HgCa(SeCN)4 [I-4]; ML-r2SCAN; 13 component of the elastic stiffness tensor in Voigt notation 10 GPa
LaAgAs2 [Pnma]; ML-r2SCAN; Debye temperature (ΘD) 282 K
CuBaTe2O7 [Ama2]; ML-r2SCAN; vibrational contribution to the free energy at 1000 K -237 meV per atom
Zn8O7Te [F-43m]; ML-r2SCAN; vibrational contribution to the free energy at 298 K 16 meV per atom
Ce3CdFr2O12 [P-1]; ML-r2SCAN+U; saturation magnetisation μ_0M_s 0.029 T
PdGeSb [P2_13]; ML-r2SCAN; 11 component of the elastic stiffness tensor in Voigt notation 141 GPa
Gd2MgIrO6 [Ibca]; ML-r2SCAN; energy of the lowest non-ferromagnetic order relative to the ferromagnetic state -3 meV per magnetic atom
Bi3In7Nb3O20 [I4/mmm]; ML-r2SCAN; total magnetic moment per atom 0.001 μ_B/atom